Machine-learning estimates, not calculations

Formula; Theory; Remark; Result
BaMg2As2(0001) covered by ErMg(100); ML-estimated r²SCAN+rVV10; this method failed a lab check: work of separation; separation work 1.53 J m⁻²
SnNb2O6(100) covered by Nb5Si3(101); ML-estimated r²SCAN+rVV10; this method failed a lab check: work of separation; separation work 2.33 J m⁻²
BaCu4S3(010) covered by LaCd(100); ML-estimated r²SCAN+rVV10; this method failed a lab check: work of separation; separation work 1.5 J m⁻²
P-3m1 Ge2Sb2Te5(0001) on P63mc CdSe(0001)B; ML-estimated r²SCAN+rVV10; -; separation work 0.4 J m⁻²
Im-3m V(110) on P6/mmm LaCu2(0001); ML-estimated r²SCAN+rVV10; -; separation work 3.64 J m⁻²
Ru(10-11) covered by Pd(100); ML-estimated r²SCAN+rVV10; -; separation work 4.71 J m⁻²
Co2FeSi(110) covered by PdGa(110); ML-estimated r²SCAN+rVV10; -; separation work 3.12 J m⁻²
RbSmO2(10-14) covered by ErMg(100); ML-estimated r²SCAN+rVV10; this method failed a lab check: work of separation; separation work 1.72 J m⁻²
I41/amd Mo2N(100) on P-3m1 SnSe2(0001); ML-estimated r²SCAN+rVV10; this method failed a lab check: work of separation; separation work 1.78 J m⁻²
Ibam Na3AgO2(001) on Fm-3m NaCl(100); ML-estimated r²SCAN+rVV10; -; separation work 0.46 J m⁻²
NdPO4(010) covered by Nb3B4(001); ML-estimated r²SCAN+rVV10; this method failed a lab check: work of separation; separation work 1.47 J m⁻²
TaN(10-11) [P-6m2] covered by CuAu3(111); ML-estimated r²SCAN+rVV10; -; separation work 3.61 J m⁻²
HfO2(010) [Pbca] covered by HfB2(0001); ML-estimated r²SCAN+rVV10; this method failed a lab check: work of separation; separation work 3.46 J m⁻²
Pm-3m ScRh3(100) on Ibam Na3AgO2(001); ML-estimated r²SCAN+rVV10; this method failed a lab check: work of separation; separation work 1.27 J m⁻²
KPrTe2(10-14) covered by Mo3Ga(110); ML-estimated r²SCAN+rVV10; this method failed a lab check: work of separation; separation work 1.61 J m⁻²
c-BN(110) covered by tetragonal ZrO2(100); ML-estimated r²SCAN+rVV10; -; separation work 2.4 J m⁻²
Pb(100) covered by TiB(001); ML-estimated r²SCAN+rVV10; -; separation work 2.1 J m⁻²
ThGe(100) covered by Mo2N(101); ML-estimated r²SCAN+rVV10; -; separation work 3.7 J m⁻²
InP(110) covered by Co2B(110); ML-estimated r²SCAN+rVV10; this method failed a lab check: work of separation; separation work 3.05 J m⁻²
TlBiS2(01-12) covered by V6Si5(011); ML-estimated r²SCAN+rVV10; this method failed a lab check: work of separation; separation work 1.67 J m⁻²
Fm-3m ErSb(100) on Fd-3m PrPt2(100); ML-estimated r²SCAN+rVV10; -; separation work 1.92 J m⁻²
Ag(001)/fluorite-type BaF2(110) stack; ML-estimated r²SCAN+rVV10; this method failed a lab check: a work of adhesion's change between two substrates; ideal work of separation (W_sep) 0.37 J m⁻²
MgAl2Se4(0001) covered by InS(010); ML-estimated r²SCAN+rVV10; -; separation work 0.23 J m⁻²
Co(0001) on NbO(110) (niobium monoxide structure); ML-estimated r²SCAN+rVV10; this method has passed no lab check, and failed one on pairs that react; ideal work of separation (W_sep) 3.27 J m⁻²
Si3Ge(110) [diamond structure (100)] covered by Hf5Si3(10-10); ML-estimated r²SCAN+rVV10; this method failed a lab check: work of separation; separation work 3.33 J m⁻²
Cmce CoGe2(110) on P4/n SrBr2(001); ML-estimated r²SCAN+rVV10; this method failed a lab check: work of separation; separation work 0.56 J m⁻²
Fm-3m Ir(110) on P-3m1 Ni2In3(0001); ML-estimated r²SCAN+rVV10; -; separation work 4.07 J m⁻²
Ti5Si3(0001) covered by Os(0001); ML-estimated r²SCAN+rVV10; -; separation work 5.43 J m⁻²
Cu3NbSe4(100) covered by β-W(100); ML-estimated r²SCAN+rVV10; this method failed a lab check: work of separation; separation work 2.27 J m⁻²
ScB2(10-11) covered by Ni3Sn4(100); ML-estimated r²SCAN+rVV10; -; separation work 2.9 J m⁻²
TeO3(11-20) covered by VB2(10-11); ML-estimated r²SCAN+rVV10; this method failed a lab check: work of separation; separation work 4.6 J m⁻²
TaN(10-10) [P-62m] covered by Pt2Ge3(100); ML-estimated r²SCAN+rVV10; -; separation work 3.2 J m⁻²